Output of a DFT surrogate for possibly hypothetical materials.

[ML-r²SCAN+U] ZnW2S4 [P1]: effective mass of a hole (m*_h) = 1.19 m0
[ML-r²SCAN+rVV10 with HSE06 band edges] Sr2Si(010)/SrSb2O6(10-11) heterojunction: barrier height for holes going from Sr2Si to SrSb2O6 = 4.40 eV
[ML-r²SCAN] barium mercury oxide BaHgO2 [P6322]: E_form = -1.76 eV atom⁻¹
[ML-r²SCAN+rVV10] a-Al0.73B0.23Zn0.04O1.48 (remark: a learned potential made the glass): energy of formation = -3.01 eV atom⁻¹
[an ML model of a dielectric-dependent hybrid with spin–orbit coupling] interface of β-(AlxGa1−x)2O3 (x = 0.75) with β-AlxIn1−xGaO3 (x = 0.75), strained to β-Ga2O3 (010) (remark: this method failed a lab check): barrier height for electrons going from β-Al1.5Ga0.5O3 to β-Al0.75In0.25GaO3 = -0.95 eV
[ML-HSE06] lead tantalum fluoride Pb2TaF9 [P213]: predicted energy band gap = 6.33 eV
[ML-r²SCAN] Sr-Ca-Al-Ni compound Sr3CaAl3Ni [Pnma]: K_0 = 31.6 GPa
[ML-r²SCAN] largely disordered Ni3Pt on amorphous HfO2, with 2 interfacial O atoms per nm² (remark: a learned potential made the glass; this method failed a lab check): WF_eff = 5.05 eV
[ML-r²SCAN] ZrNi5Te3P4Se2 [C2]: predicted energy band gap = 0.00 eV
[ML-r²SCAN+rVV10] cadmium chromium niobium oxide CdCrNbO7 [Pca21]: predicted energy band gap = 1.77 eV
[ML-r²SCAN] fcc Ag, Al as a dilute alloying solute: impurity solution energy relative to its pure element = -0.16 eV
[ML-r²SCAN+rVV10] Y(SH)S [R3m]: electron band mass = 0.70 m0
[ML-r²SCAN+rVV10] a-Ge0.39Sb0.28Te0.33 (remark: a learned potential made the glass): energy of formation = 0.10 eV atom⁻¹
[ML-HSE06 with spin–orbit coupling] interface of CdSe with Al0.25Ga0.75As0.0625Sb0.9375, strained to InP (001) (remark: this method failed a lab check): barrier height for electrons going from CdSe to Al0.25Ga0.75As0.0625Sb0.9375 = 1.04 eV
[ML-r²SCAN] RbTc(O2)2AsCl [P212121]: predicted energy band gap = 1.91 eV
[ML-r²SCAN] barium aluminum sulfide BaAl2S4 [P21/c], (010)-oriented surface: E_vac − E_VBM = 5.78 eV
[ML-r²SCAN+rVV10] AcMgTe4As3 [P1]: predicted energy band gap = 0.58 eV
[ML-r²SCAN+rVV10] Mg12ZnCd3S16 [Cm]: K_0 = 62 GPa
[ML-r²SCAN] La-Sc-Zn-Ga compound La3ScZn4Ga4 [P63/mmc]: K_0 = 69 GPa
[ML-r²SCAN with HSE06's shift] a-Hf0.89Si0.11O2 (remark: a learned potential made the glass; this method failed a lab check): predicted Tauc optical gap = 5.57 eV
[ML-r²SCAN on a learned potential's paths] Cu2MgSiS4 [Pmn21], Cu interstitial migration, ion charge: 1, path: the easiest: migration energy barrier = 0.17 eV
[ML-r²SCAN] Y5Ni6 [Cmmm]: resistivity ρ at 300 K = 37.8 uOhm cm
[ML-r²SCAN+rVV10 with HSE06 band edges] Ca(111) deposited on CdF2(111): Schottky barrier to the conduction band = -0.09 eV
[ML-r²SCAN with HSE06's shift] a-Pb0.81Al0.15Ta0.04O1.14 (remark: a learned potential made the glass; this method failed a lab check): predicted Tauc optical gap = 2.82 eV
[ML-HSE06 with spin–orbit coupling] interface of AlP1−xSbx (x = 0.4375) with InxGa1−xP (x = 0.875), strained to GaAs (001) (remark: this method failed a lab check): barrier height for holes going from AlP0.5625Sb0.4375 to In0.875Ga0.125P = 0.37 eV
[an ML model of a learned potential] amorphous silicon titanium oxynitride (Ti/(Si+Ti) = 0.08, N/(N+O) = 0.17): density = 2.42 g cm⁻³
[ML-r²SCAN+rVV10] lithium barium thorium sulfide Li2Ba2ThS5 [C2/m], (111)-oriented surface: E_vac − E_VBM = 5.02 eV
[ML-r²SCAN+rVV10] C10H16CuIN4S2 [C2/c]: shear elastic modulus = 5.5 GPa
[ML-r²SCAN] a-Al0.51W0.49O2.23 (remark: a learned potential made the glass): static dielectric constant = 8.0
[ML-r²SCAN+U] SrMnSi2O6 [C2/c], T = 300 K: monoisotopic lattice thermal conductivity = 4.7 W m⁻¹ K⁻¹
[ML-r²SCAN] NbIr on InP(001): interface energy per unit area = 0.52 J/m2
[an ML model of a dielectric-dependent hybrid with spin–orbit coupling] interface of β-Al0.25In0.25Ga1.5O3 with β-(AlxGa1−x)2O3 (x = 0.375), strained to β-In0.25Ga1.75O3 (010) (remark: this method failed a lab check): barrier height for holes going from β-Al0.25In0.25Ga1.5O3 to β-Al0.75Ga1.25O3 = -0.03 eV